Calculated results with some random noise added

Si-I, first-neighbour pair formed by the S-on-Si substitution and Ge substituting for Si by approximate HSE06 -> +1/0 ionization level above the VBM 0.87 eV
α-quartz SiO2, Hf replacing a Si atom next to Zr substituting for Si by approximate HSE06 -> energy of the 0/-1 transition above the valence band top 6.94 eV
θ-Al2O3 [C2/m], substitutional Mg on the Al sublattice beside F substituting for O by approximate HSE06 -> ε(0/-2) − E_V 6.87 eV
monoclinic HfO2, Zr_Hf substitutional defect in the first coordination shell of substitutional Lu on the Hf site by approximate HSE06 -> 0/-1 thermodynamic level (from VBM) 0.31 eV
hexagonal La2O3, substitutional C on the La sublattice by approximate HSE06 (remark: C_La(-3) can rearrange into a lower defect; C_La can rearrange into a lower defect; the host may rearrange around C_La(-4); the host may rearrange around C_La(-3)) -> ε(-3/-4) referenced to the valence band edge 3.93 eV
monoclinic ZrO2, complex of C in place of one O atom and La substituting for Zr by approximate HSE06 -> ε(+3/0) referenced to the valence band edge 2.72 eV
3C-SiC, O_C-O_C pair by approximate HSE06 -> transition level above valence band (+4/+2) 0.76 eV
Hf0.5Zr0.5O2 in hafnia's polar orthorhombic form, with Hf and Zr in alternate (001) planes, Sc_Hf substitutional defect in the first coordination shell of La occupying one Zr site by approximate HSE06 -> 0/-2 level, VBM-referenced 1.44 eV